ML estimates for possibly hypothetical materials (not simulated directly).

NaAlMo2O8 [P-1] / ML-r²SCAN / hole DOS effective mass: 8 m0
AlCl3 [C2/m] / ML-r2SCAN+rVV10 / hole DOS effective mass: 5 m0
S10N8O9F6 [Cmcm] / ML-r²SCAN / hole DOS effective mass: 11 m0
Sm(CN2)F [P2_1/m] / ML-r²SCAN / hole DOS effective mass: 2.2 m0
C5H3BrO3Ba [Pna21] / ML-r2SCAN+rVV10 / hole DOS effective mass: 8 m0
Li2CoTe2O8 [P-1] / ML-r2SCAN+U / hole DOS effective mass: 9 m0
Tl2CeSrSe4 [P2/m] / ML-r2SCAN+rVV10 / hole DOS effective mass: 0.7 m0
Ga2TiF8 [Pnnm] / ML-r2SCAN+U+rVV10 / hole DOS effective mass: 5 m0
Ca2GaTiO5 [Cc] / ML-r2SCAN+U / hole DOS effective mass: 9 m0
Mg3ZnSn4Sb2As6 [C2] / ML-r²SCAN / hole DOS effective mass: 0.6 m0
C16H18AlO10 [P-1] / ML-r2SCAN+rVV10 / hole DOS effective mass: 9 m0
olivine-type NaErGeO4 / ML-r²SCAN / hole DOS effective mass: 6 m0
Sn2Li2O7 [Pnnm] / ML-r2SCAN+U / hole DOS effective mass: 6 m0
CsNi(SeCN)3 [P2_1/c] / ML-r²SCAN / hole DOS effective mass: 4 m0
Ba2Ge2Sb2Se11 [P2_1/m] / ML-r2SCAN+rVV10 / hole DOS effective mass: 2.1 m0
CaHg2F6 [P-62m] / ML-r2SCAN+rVV10 / hole DOS effective mass: 11 m0
VZnCr2BO7 [P-3] / ML-r²SCAN / hole DOS effective mass: 13 m0
Cs7Li7Sc2S10 [I4_1/amd] / ML-r2SCAN+rVV10 / hole DOS effective mass: 3.4 m0
Cs5RbLi2CeHBr10 [R-3] / ML-r2SCAN+rVV10 / hole DOS effective mass: 24 m0
Cs5H2F3 [C2/m] / ML-r²SCAN / hole DOS effective mass: 6 m0
Li2MnVO4F [Pnma] / ML-r2SCAN+U / hole DOS effective mass: 14 m0
MnCr3(RuO4)6 [P1] / ML-r2SCAN+U / hole DOS effective mass: 7 m0
C16H16HgN2O3 [P-1] / ML-r2SCAN+rVV10 / hole DOS effective mass: 8 m0
Pd3(AsS4)2 [Imm2] / ML-r²SCAN / hole DOS effective mass: 2.8 m0